# Approximate values from a learned model for materials that may not exist (not first-principles results)

[ML-r²SCAN] GaN (10-10)–Hf interface: interfacial energy = -2.57 J m⁻²
[ML-r²SCAN] Mo3Ga on GaSb(001): interfacial energy = 1.45 J m⁻²
[an ML model of a dielectric-dependent hybrid + SOC] β-Ga1.75Al0.25O3/β-Al0.25In0.5Ga1.25O3 heterostructure (substrate: β-Al0.25Ga1.75O3(001)) (remark: this method failed a lab check): conduction-band offset (β-Al0.25In0.5Ga1.25O3 minus β-Al0.25Ga1.75O3) = -0.42 eV
[ML-r²SCAN+rVV10] monolayer phosphorene on TiSe2: unrelaxed W_sep = 0.29 J m⁻²
[ML-r²SCAN+rVV10] amorphous Lu56Sb32Te12 (remark: a learned potential made the glass): formation energy = -0.90 eV atom⁻¹
[ML-r²SCAN with hybrid band edges] ZrN0.52O1.22 deposited on Si (remark: a learned potential made the glass; this method failed a lab check): conduction-band offset ΔEc (Zr1O1.22N0.52 relative to Si) = 0.61 eV
[ML-r²SCAN] Hf2(CN2)N2 [#164], at a temperature of 300 K: lattice thermal conductivity without isotope scattering = 3.6 W m-1 K-1
[ML-r²SCAN+D3] amorphous Ge31S69 (remark: a learned potential made the glass): formation energy = -0.25 eV atom⁻¹
[ML-r²SCAN+rVV10] RbHf2Br9 [#13]: effective mass of holes = 3.19 m_e
[ML-r²SCAN] antimony sesquioxide(110) slab [#114], from the bulk band edges: ionization energy = 5.63 eV
[ML-r²SCAN+rVV10] Tl3As2Br6Cl3 [#8]: effective mass of electrons = 0.46 m_e
[ML-r²SCAN] Zr2Nb4C3As3 [#1]: ωp = 2.76 eV
[ML-r²SCAN] amorphous Si-Sr-La-O-N (cation ratio Si:Sr:La = 69:19:12, N/(N+O) = 0.34) (remark: a learned potential made the glass): zero-frequency dielectric constant = 10.1
[ML-r²SCAN+rVV10] NiAl (111) on Si (110) (remark: this method failed a lab check): work of separation = 3.34 J m⁻²
[ML-r²SCAN] Ga9Si3Te4Rh4 [#71], neutral missing Si atom, Si-rich growth conditions: energy of formation = 1.38 eV
[ML-HSE06 + SOC] GaSb0.5As0.5/In0.375Al0.5625Ga0.0625As heterostructure (substrate: InP(001)) (remark: this method failed a lab check): conduction-band offset (In0.375Al0.5625Ga0.0625As minus GaAs0.5Sb0.5) = 0.10 eV
[ML-r²SCAN] Ir2Te3 [P63/mmc], Ir and Te on each other's sites, charge: 0: swap energy ΔE_swap for two nearby atoms = 3.82 eV
[ML-r²SCAN+rVV10] Al2Te5 [#87]: effective mass of electrons = 0.42 m_e
[ML-r²SCAN] As3Ag2Ga9 [Immm], (011) surface: work function φ = 4.41 eV
[ML-r²SCAN] amorphous Fe–Co–B (70 at.% Fe, 17 at.% Co and 13 at.% B) (remark: a learned potential made the glass; the modulus is about 15% above a fully relaxed glass's): elastic modulus (E) = 162 GPa
[ML-r²SCAN+rVV10] amorphous Sn0.37Zn0.35Mg0.28Ox (remark: a learned potential made the glass): formation energy = -1.98 eV atom⁻¹
[ML-r²SCAN] BaYO(BO3) [#38]: effective mass of holes = 2.38 m_e
[ML-r²SCAN+U] Ba2Co(OH)6 [#14]: effective mass of holes = 17.0 m_e
[ML-r²SCAN] Sc3LaO6 [#148]: r2SCAN high-frequency relative permittivity = 4.23